A fitted model's guesses for real and hypothetical materials:

[ML-DFT-r2SCAN] AgCu2SbSe4 (I-42m, #121) (remark: without LO-TO splitting): ω_max(Γ) = 213 cm^-1
[ML-r2SCAN+rVV10] sodium beryllium indium bromide NaBeInBr4 (P21/m, #11) (remark: without LO-TO splitting): ω_max(Γ) = 478 cm^-1
[ML-r2SCAN+rVV10] Tl2PdBrCl3 (Amm2, #38) (remark: without LO-TO splitting): ω_max(Γ) = 319 cm^-1
[ML-DFT-r2SCAN] francium cesium cadmium fluoride Fr3CsCd4F12 (P1, #1) (remark: without LO-TO splitting): ω_max(Γ) = 440 cm^-1
[ML-DFT-r2SCAN] Sr4Zn3NiSb2As2F4 (P1, #1) (remark: without LO-TO splitting): ω_max(Γ) = 306 cm^-1
[ML-DFT-r2SCAN] zinc indium vanadium nitride Zn2InVN4 (P1, #1) (remark: without LO-TO splitting): ω_max(Γ) = 808 cm^-1
[ML-r2SCAN+rVV10] Ba7GaTeAs5 (Cc) (remark: without LO-TO splitting): ω_max(Γ) = 207 cm^-1
[ML-DFT-r2SCAN] C12H18O7 (P-1, #2) (remark: without LO-TO splitting): ω_max(Γ) = 3221 cm^-1
[ML-DFT-r2SCAN] sodium aluminum oxide NaAl11O17 (R3m, #160) (remark: without LO-TO splitting): ω_max(Γ) = 952 cm^-1
[ML-r2SCAN+rVV10] BaCa3Hg2Te2Se4 (C2) (remark: without LO-TO splitting): ω_max(Γ) = 228 cm^-1
[ML-DFT-r2SCAN] GdTh7Ni7PdPb8 (P63mc, #186) (remark: without LO-TO splitting): ω_max(Γ) = 170 cm^-1
[ML-DFT-r2SCAN] Al4HfO8 (I212121) (remark: without LO-TO splitting): ω_max(Γ) = 856 cm^-1
[ML-DFT-r2SCAN] Y2Si3Ni15 (I-43d, #220) (remark: without LO-TO splitting): ω_max(Γ) = 393 cm^-1
[ML-DFT-r2SCAN] magnesium tin oxide MgSnO3 (Pbca, #61) (remark: without LO-TO splitting): ω_max(Γ) = 736 cm^-1
[ML-DFT-r2SCAN] CaGd2Te4 (C2/m) (remark: without LO-TO splitting): ω_max(Γ) = 185 cm^-1
[ML-PBE0] SrBrF5 (Cm, #8) (remark: without LO-TO splitting): ω_max(Γ) = 570 cm^-1